Estimates from a network trained on simulations for real and hypothetical materials (not calculations).

ML-r2SCAN meta-GGA gives YTi4N5 in C2/m an estimated electronic band gap of 0.0 eV.

ML-r2SCAN+rVV10 with HSE06 band edges gives RuAl(110) on Li$_{3}$PO$_{4}$(110) an electron barrier height of 4.5 eV.

ML-r2SCAN meta-GGA gives Y$_{2}$OsCo in No. 123 a plasma frequency of 4.3 eV.

ML-r2SCAN with HSE06 band edges gives Ti$_{5}$Si$_{3}$ deposited on AlN(000$\bar{1}$) (remark: this method failed a lab check) an electron barrier height of 2.5 eV.

ML-r2SCAN+rVV10 with HSE06 band edges gives Ir(001) on Ca-terminated CaTiO$_{3}$(010) an electron barrier height of 1.2 eV.

ML-r2SCAN with HSE06 band edges gives the point defect V$_{\mathrm{F}}$ in potassium tetrafluoroborate (KBF$_{4}$) in No. 62 (in the growth that favours it most) (remark: further charges may be stable) an E$_{form}$ (E$_{F}$ at midgap) of 0.1 eV.

an ML model of a dielectric-dependent hybrid + spin-orbit coupling predicts that the junction between β-Al$_{1.5}$In$_{0.25}$Ga$_{0.25}$O$_{3}$ and β-Al$_{0.25}$In$_{0.5}$Ga$_{1.25}$O$_{3}$, pseudomorphic on β-Ga$_{2}$O$_{3}$($\bar{2}$01) (remark: this method failed a lab check) has a ΔE$_{c}$ (β-Al$_{0.25}$In$_{0.5}$Ga$_{1.25}$O$_{3}$ relative to β-Al$_{1.5}$In$_{0.25}$Ga$_{0.25}$O$_{3}$) of -1.0 eV.

ML-r2SCAN+rVV10 gives the Zr$_{2}$CuTe$_{4}$ bilayer (remark: this method failed a lab check) an energy per unit area required to separate the layers of 0.36 J/m².

ML-r2SCAN meta-GGA predicts that Rb$_{3}$LiPb$_{3}$O$_{8}$ in No. 166 has a hole mass of 3 m_0.

ML-r2SCAN meta-GGA predicts that Y$_{6}$Sc$_{9}$Te$_{20}$ in No. 164 has a ΔH$_{f}$ of -1.5 eV per atom.

ML-r2SCAN+rVV10 gives TmLaAs$_{4}$ in No. 123 (remark: 4f levels left out) an estimated electronic band gap of 0.0 eV.

ML-r2SCAN+rVV10 with HSE06 band edges gives V(110) on Sc$_{2}$Si$_{2}$O$_{7}$(110) an electron barrier height of 1.5 eV.